Estimated by a model fitted to DFT

Q: What does estimated r2SCAN+rVV10 give for P4/mmm CoPt(101) on Im-3m Nb(110)?
A: The separation work is 4.9 J/m².

Q: What does estimated r2SCAN+rVV10 give for cubic LuRh₂(100)/rutile-type IrO₂(100)?
A: The separation work is 4.77 J/m².

Q: What does estimated r2SCAN+rVV10 give for tetragonal BaTiO₃(100)/cubic TiNiSn(110)?
A: The separation work is 1.93 J/m².

Q: What does estimated r2SCAN+rVV10 give for P63/mmc PdTe(10-10) on P4/nmm CuMnAs(001)?
A: The separation work is 1.83 J/m².

Q: What does estimated r2SCAN+rVV10 give for B2 YbIn(110)/cubic RbI(100) (remark: this method failed a lab check: work of separation)?
A: The separation work is 0.42 J/m².

Q: What does estimated r2SCAN+rVV10 give for C49 ZrSi₂(001)/tetragonal MnIr(112)?
A: The separation work is 3.58 J/m².

Q: What does estimated r2SCAN+rVV10 give for I-42d ZnSiAs2(110) on I-42d CuInS2(110)?
A: The separation work is 1.5 J/m².

Task: estimate the estimated r2SCAN+rVV10 result for Ti(0001) on TaB(101) (CrB structure) (remark: this method has passed no lab check, and failed one on pairs that react).
Answer: ideal work of separation (W_sep) 4.93 J/m²

Task: estimate the estimated r2SCAN+rVV10 result for Cr(110) on GeO2(101) (rutile structure) (remark: this method failed a lab check: a work of adhesion's change between two substrates).
Answer: ideal work of separation (W_sep) 3.53 J/m²

Q: What does estimated r2SCAN+rVV10 give for NaCl-type ThP(100)/L21 Co₂MnSn(100)?
A: The separation work is 3.48 J/m².

Q: What does estimated r2SCAN+rVV10 give for orthorhombic Pd₇Se₄(010)/monoclinic Nb₂Se(001)?
A: The separation work is 1.65 J/m².

Task: estimate the estimated r2SCAN+rVV10 result for cubic TiIr₃(100)/hexagonal Nb₂GaC(0001).
Answer: separation work 6.5 J/m²